hexagonal Al2Ag3Sr in P6/mmm by ML-r2SCAN -> reflectivity at the dip 52.2 %
monoclinic Rb3NbOHF7 in C2/c by ML-HSE06 -> refraction index 1.435
hexagonal BiInPt4Te2 in P-6m2 by ML-r2SCAN -> Poisson's ratio 0.382
tetragonal Ti4Pr4Na5O16F in I-4, point defect V_F, growth conditions most conducive to defect formation by ML-r2SCAN with HSE06 band edges (remark: further charges may be stable) -> defect formation energy at the valence band maximum (q = +1) -3.76 eV
HgZnSe2 in Pna21 by ML-r2SCAN shifted to the HSE06 gap -> refractive index at a wavelength of 589 nm 2.95
tetragonal Al2AuPd9 in P4/mmm by ML-r2SCAN -> ε″ (interband, 1.5 eV) 26.1
Gd2Ti2O7(100) (Fd-3m) deposited on Ag5SbS4(110) (Cmc21), lattice match 2 by ML-r2SCAN+rVV10 -> dipole-induced potential shift at the interface -0.61 eV
monoclinic Cs2TeI6 in P21/c by ML-r2SCAN + spin-orbit coupling -> k-linear conduction-band spin-splitting coefficient 0.0000 eV Å
interface between Au(111) and δ-MoN-type MoN(10−10) by ML-r2SCAN+rVV10 -> equilibrium interfacial distance d_0 2.05 Å
Si0.79Bi0.21O1.895 glass by ML-r2SCAN with HSE06's shift (remark: a learned potential made the glass; this method failed a lab check) -> refractive index (633 nm) 1.650
tetragonal TaSnO4 in I41md by ML-r2SCAN -> electron effective mass along c 2.55 m_e
K3TaTe4 in Cmc21, (010) surface, from the bulk band edges by ML-r2SCAN+rVV10 -> EA 2.73 eV
AgTiF6 in P-1 by ML-r2SCAN -> vibrational free energy F_vib at T = 200 K 32.0 meV atom⁻¹
hexagonal Fe5Zn2TaCa4 in P63/mmc by ML-r2SCAN+rVV10 -> C12 39 GPa
rhombohedral Zr5O25Nb6 in R-3 by ML-r2SCAN -> heat of formation with spin-orbit effects included -3.22 eV/atom
rhombohedral Pt3Pd8AsTe4 in R-3m by ML-r2SCAN+rVV10 -> ε″ (interband, 3 eV) 11.1